crystal & method & remark & result \\
\hline
AgIn5Se8(001)/YCuS2(100) stack & ML-r2SCAN+rVV10 with HSE06 band edges & - & valence band offset Ev(AgIn5Se8) − Ev(YCuS2) 0.11 eV \\
KSmS2(10-14)/ScAlN2(100) [wurtzite (11-20)] stack & ML-r2SCAN+rVV10 with HSE06 band edges & 4f levels left out & valence band offset Ev(KSmS2) − Ev(ScAlN2) -0.48 eV \\
Co3O4(100)/RbI(100) stack & ML-r2SCAN+rVV10 with HSE06 band edges & - & valence band offset Ev(Co3O4) − Ev(RbI) 0.08 eV \\
Nb2O5(001)/SnO2(110) stack & ML-r2SCAN+rVV10 with HSE06 band edges & - & valence band offset Ev(Nb2O5) − Ev(SnO2) 0.13 eV \\
CaTe(100)/ferroelectric orthorhombic HfO2(210) stack & ML-r2SCAN+rVV10 with HSE06 band edges & - & valence band offset Ev(CaTe) − Ev(HfO2) 3.34 eV \\
P63mc CdBr2(0001) [4H polytype] on Pnma GeS(100) & ML-r2SCAN+rVV10 with HSE06 band edges & - & valence band offset Ev(CdBr2) − Ev(GeS) -2.79 eV \\
SiC2N4(110)/MgBe2N2(0001) stack & ML-r2SCAN+rVV10 with HSE06 band edges & - & valence band offset Ev(SiC2N4) − Ev(MgBe2N2) -1.74 eV \\
rhombohedral MoS2(0001)/AlF3(01-12) stack & ML-r2SCAN+rVV10 with HSE06 band edges & - & valence band offset Ev(MoS2) − Ev(AlF3) 7.01 eV \\
RbHoO2(10-14)/Bi2O2Te(101) stack & ML-r2SCAN+rVV10 with HSE06 band edges & 4f levels left out & valence band offset Ev(RbHoO2) − Ev(Bi2O2Te) -1.88 eV \\
NdOCl(001)/CdCN2(01-12) stack, lattice match 3 & ML-r2SCAN+rVV10 with HSE06 band edges & 4f levels left out & valence band offset Ev(NdOCl) − Ev(CdCN2) -2.18 eV \\
ZnGa2Se4(100)/AgScO2(01-12) stack & ML-r2SCAN+rVV10 with HSE06 band edges & - & valence band offset Ev(ZnGa2Se4) − Ev(AgScO2) -0.58 eV \\
LiBr(100)/tetragonal BaTiO3(100) stack, lattice match 3 & ML-r2SCAN+rVV10 with HSE06 band edges & - & valence band offset Ev(LiBr) − Ev(BaTiO3) 1.10 eV \\
cubic ZnS(110)/trigonal SiO2(01-11) stack, lattice match 2 & ML-r2SCAN+rVV10 with HSE06 band edges & - & valence band offset Ev(ZnS) − Ev(SiO2) 2.27 eV \\
Ag3PO4(110)/perovskite CaSnO3(001) stack & ML-r2SCAN+rVV10 with HSE06 band edges & - & valence band offset Ev(Ag3PO4) − Ev(CaSnO3) 0.77 eV \\
Fm-3m NaF(100) on I4/mmm Bi2O2Te(103) & ML-r2SCAN+rVV10 with HSE06 band edges & - & valence band offset Ev(NaF) − Ev(Bi2O2Te) -4.64 eV \\
LiBr(100)/InGaP2(112) [zincblende (110)] stack, lattice match 3 & ML-r2SCAN+rVV10 with HSE06 band edges & - & valence band offset Ev(LiBr) − Ev(InGaP2) -2.14 eV \\